* Ti2S3 (R-3c, no. 167): ML-r2SCAN+rVV10 √⟨v_F²⟩ 1.92 ×10⁵ m/s
* MgAl2Sn2 (P4/mbm): ML-r2SCAN √⟨v_F²⟩ 9.7 ×10⁵ m/s
* Ni2CoTi3 (P-3m1, no. 164): ML-r2SCAN √⟨v_F²⟩ 2.35 ×10⁵ m/s
* SnGa2InZn2Al6Ca3 (P31m, no. 157): ML-r2SCAN √⟨v_F²⟩ 7.74 ×10⁵ m/s
* Si2Sn4O (P4/nmm, no. 129): ML-r2SCAN √⟨v_F²⟩ 7.59 ×10⁵ m/s
* NbTi4Ge3 (P-31m, no. 162): ML-r2SCAN √⟨v_F²⟩ 2.58 ×10⁵ m/s
* AlCoLa3 (C2/m, no. 12): ML-r2SCAN √⟨v_F²⟩ 2.63 ×10⁵ m/s
* Co4LaB4 (P42/n, no. 86): ML-r2SCAN √⟨v_F²⟩ 1.95 ×10⁵ m/s
* PdCo4La7 (Cm, no. 8): ML-r2SCAN √⟨v_F²⟩ 2.36 ×10⁵ m/s
* Dy3SiN (Cmcm): ML-r2SCAN √⟨v_F²⟩ 3.77 ×10⁵ m/s
* Nb2Zr4C3Ge3 (C2/c, no. 15): ML-r2SCAN √⟨v_F²⟩ 4.52 ×10⁵ m/s
* Y3CO2 (P-3m1, no. 164): ML-r2SCAN √⟨v_F²⟩ 7.66 ×10⁵ m/s
* Mg2Cu6Ge (P2/m, no. 10): ML-r2SCAN √⟨v_F²⟩ 8.1 ×10⁵ m/s
* Ce3La7Te2Se11 (P-3m1, no. 164): ML-r2SCAN √⟨v_F²⟩ 3.21 ×10⁵ m/s
* Ca2LaPMo4 (P2/m, no. 10): ML-r2SCAN+rVV10 √⟨v_F²⟩ 3.42 ×10⁵ m/s
* ZnAu5Sc4 (P4/mmm, no. 123): ML-r2SCAN √⟨v_F²⟩ 5.70 ×10⁵ m/s